Estimated by a model fitted to DFT

* 2H-WSe2 [P63/mmc], Cl_Se-S_Se complex: ML-predicted HSE06 (remark: shallow levels aren't counted) +1/0 charge-state transition energy above the VBM 1.27 eV
* m-ZrO2, nearest-neighbor pair of substitutional P on the Zr sublattice and Ga at a Zr site: ML-estimated HSE06 (remark: shallow levels aren't counted) transition level above valence band (+3/+2) 0.14 eV